Surrogate-model predictions

At the ML-r²SCAN+rVV10 level, a RuP₂(101)/SrHfO₃(010) junction shows an ideal work of separation of 1.6 J/m².
According to ML-r²SCAN+rVV10, Pm-3m ScAl3(110) on Pm-3m Pd3Sn(100) has an ideal work of separation of 3.9 J/m².
According to ML-r²SCAN+rVV10, a tetragonal BaTiO₃(110)/monoclinic BiVO₄(111̄) junction has an ideal work of separation of 0.8 J/m².
According to ML-r²SCAN+rVV10, a hexagonal Co(101̄0)/ScGe₂(021) junction has an ideal work of separation of 3.1 J/m².
At the ML-r²SCAN+rVV10 level, an Ag(111)/FeRh(100) junction shows an ideal work of separation of 2.7 J/m².
According to ML-r²SCAN+rVV10, a CrB₄(100)/LaSeF(101̄2) junction (remark: this method failed a lab check: work of separation) has an ideal work of separation of 2.5 J/m².
According to ML-r²SCAN+rVV10, a RuO₂(100)/NiGe(101) junction has an ideal work of separation of 2.2 J/m².
According to ML-r²SCAN+rVV10, Fm-3m Pt(111) on C2/c NdNbO4(010) (remark: this method failed a lab check: work of separation) has an ideal work of separation of 1 J/m².
At the ML-r²SCAN+rVV10 level, Ta(110) on SnO2-ended BaSnO3(001) (cubic perovskite structure) (remark: this method failed a lab check: a work of adhesion's change between two substrates) shows an ideal work of separation of 3.4 J/m².
At the ML-r²SCAN+rVV10 level, a hexagonal NbN(101̄0)/ZrW₂(100) junction shows an ideal work of separation of 3.7 J/m².
At the ML-r²SCAN+rVV10 level, an YGe(001)/Ba₂ZnN₂(101) junction (remark: this method failed a lab check: work of separation) shows an ideal work of separation of 1.1 J/m².
According to ML-r²SCAN+rVV10, La(111) on NiGe(011) (remark: this method has passed no lab check, and failed one on pairs that react) has an ideal work of separation of 3 J/m².
At the ML-r²SCAN+rVV10 level, a MgCu₂(100)/Na(110) junction shows an ideal work of separation of 1.3 J/m².
At the ML-r²SCAN+rVV10 level, a VTc(111)/TiSi₂(010) (Fddd) junction shows an ideal work of separation of 4.8 J/m².
According to ML-r²SCAN+rVV10, Fm-3m LaH2(111) on Cmcm AgCuS(100) (remark: this method failed a lab check: work of separation) has an ideal work of separation of 1.6 J/m².
At the ML-r²SCAN+rVV10 level, a TiC(100)/MgMoN₂(0001) junction (remark: this method failed a lab check: work of separation) shows an ideal work of separation of 1.9 J/m².
According to ML-r²SCAN+rVV10, C2/m As2Te3(001) on R-3m KSmS2(0001) has an ideal work of separation of 0.3 J/m².
According to ML-r²SCAN+rVV10, a WB(001)/Ti₂O₃(0001) junction has an ideal work of separation of 2.5 J/m².
At the ML-r²SCAN+rVV10 level, a Pt(111)/OsSi(100) junction (remark: this method failed a lab check: work of separation) shows an ideal work of separation of 4.4 J/m².
According to ML-r²SCAN+rVV10, Pm-3m FeRh(100) on R-3c Ti2O3(11-20) has an ideal work of separation of 2.7 J/m².
At the ML-r²SCAN+rVV10 level, a BaPd(010)/NaRhO₂(0001) junction (remark: this method failed a lab check: work of separation) shows an ideal work of separation of 0.9 J/m².
According to ML-r²SCAN+rVV10, a Sc₂S₃(001)/InP(110) junction has an ideal work of separation of 0.6 J/m².
At the ML-r²SCAN+rVV10 level, an YAg(111)/Mg₄Nb₂O₉(0001) junction (remark: this method failed a lab check: work of separation) shows an ideal work of separation of 2.2 J/m².
According to ML-r²SCAN+rVV10, an AuSn(101̄1)/Ca₄P₂O(001) junction (remark: this method failed a lab check: work of separation) has an ideal work of separation of 1.4 J/m².
According to ML-r²SCAN+rVV10, a Sm(0001)/TiTc(100) junction has an ideal work of separation of 3.9 J/m².
According to ML-r²SCAN+rVV10, a Bi₂O₃(101̄)/YN(100) junction has an ideal work of separation of 0.6 J/m².
At the ML-r²SCAN+rVV10 level, a Li₃Sb(110)/La₄O₄Se₃(110) junction shows an ideal work of separation of 1.6 J/m².
According to ML-r²SCAN+rVV10, C2/m Sc2Si2O7(010) on P63mc InN(10-10) has an ideal work of separation of 1.2 J/m².
According to ML-r²SCAN+rVV10, a HfTe₂(0001)/Au(111) junction has an ideal work of separation of 0.7 J/m².
According to ML-r²SCAN+rVV10, an YSi(001)/Tb(0001) junction has an ideal work of separation of 2.3 J/m².
According to ML-r²SCAN+rVV10, a TmOI(001)/NaCl(100) junction has an ideal work of separation of 0.2 J/m².
At the ML-r²SCAN+rVV10 level, Cmcm InBr(010) on Pnna GeAsSe(001) shows an ideal work of separation of 0.3 J/m².